Machine-learning estimates, not calculations

HfO2 (Pca21), In migration by the vacancy mechanism, polar orthorhombic, on Hf's site, paired with a vacancy of Hf, charge -5 by ML-estimated r²SCAN => migration barrier 2.42 eV
4H-silicon carbide, Cl_C-Bi_Si associate by estimated HSE (remark: shallow levels aren't counted) => charge-state transition level (2+/+) referenced to the VBM 2.17 eV
monoclinic zirconia (No. 14), Mn_i-F_i associate by ML-HSE (remark: shallow levels aren't counted) => charge-state transition level (+/0) referenced to the VBM 2.93 eV
diamond cubic silicon, Ga_Si-Al_Si associate by estimated HSE => binding energy Eb (energy cost of separating the pair) for (Al_Si–Ga_Si)^{×} formed from Al_Si′ + Ga_Si′ + 2 h⁺ 0.6 eV
α-alumina (No. 167), F_O-Be_Al associate by ML-estimated HSE (remark: shallow levels aren't counted) => charge-state transition level (+/0) under the CBM 7.47 eV